tetragonal Sr3Sc2O5S [P4/mmm], migration of the Sr interstitial, ion charge: 2, path: the easiest by ML-r2SCAN on a learned potential's paths => diffusion barrier 0.39 eV